Machine-learning estimates, not calculations

When a film of ScCl3(0001) (R-3) on BP(111)B (F-43m) is calculated with estimated r2SCAN+rVV10, the work of interfacial separation is 0.21 J/m^2. When Fm-3m Rb2O(111) on Pnma CaSnO3(010) is calculated with estimated r2SCAN+rVV10, the work of interfacial separation is 0.7 J/m^2. We ran estimated r2SCAN+rVV10 on a film of Mg(10-10) (P63/mmc) on GaSb(100) (F-43m) (remark: this method failed a lab check: work of separation) and found that its work of interfacial separation is 1.13 J/m^2. When a film of Hf(10-10) (P63/mmc) on Mn2Au(001) (I4/mmm) is calculated with estimated r2SCAN+rVV10, the work of interfacial separation is 3.69 J/m^2. We ran estimated r2SCAN+rVV10 on Pm-3m TiRu(111) on Im-3m Mo(110) and found that its work of interfacial separation is 4.8 J/m^2. When a film of CrB(111) (Cmcm) on AlAs(110) (F-43m) is calculated with estimated r2SCAN+rVV10 (remark: this method failed a lab check: work of separation), the work of interfacial separation is 1.78 J/m^2. We ran estimated r2SCAN+rVV10 on a film of Ga2O3(100) (C2/m) on LaCuO2(01-12) (R-3m) and found that its work of interfacial separation is 0.89 J/m^2. When a film of IrO2(100) (P42/mnm) on YSi2(11-20) (P6/mmm) is calculated with estimated r2SCAN+rVV10, the work of interfacial separation is 3.61 J/m^2. We ran estimated r2SCAN+rVV10 on Pm-3m Sr3BiN(110) on P2/c Lu2WO6(001) and found that its work of interfacial separation is 1.68 J/m^2. We ran estimated r2SCAN+rVV10 on I4/mcm TiSb2(101) on I41/amd Sn(101) and found that its work of interfacial separation is 1.22 J/m^2. When a film of HfC(100) (Fm-3m) on InP(110) (F-43m) is calculated with estimated r2SCAN+rVV10 (remark: this method failed a lab check: work of separation), the work of interfacial separation is 0.97 J/m^2. We ran estimated r2SCAN+rVV10 on P-3m1 Ta2C(0001) on Pnma PtSi(101) and found that its work of interfacial separation is 4.4 J/m^2. We ran estimated r2SCAN+rVV10 on I41md NbAs(103) on P42/mnm GeO2(110) (remark: this method failed a lab check: work of separation) and found that its work of interfacial separation is 0.61 J/m^2. We ran estimated r2SCAN+rVV10 on R-3m BaSiF6(10-10) on P43212 ZnP2(001) and found that its work of interfacial separation is 0.43 J/m^2. We ran estimated r2SCAN+rVV10 on a film of SiC(110) (F-43m) on Ba2TiO4(10-1) (P21/c) and found that its work of interfacial separation is 2 J/m^2. We ran estimated r2SCAN+rVV10 on a film of K3OI(100) (Pm-3m) on BN(0001) (P63/mmc) and found that its work of interfacial separation is 0.33 J/m^2.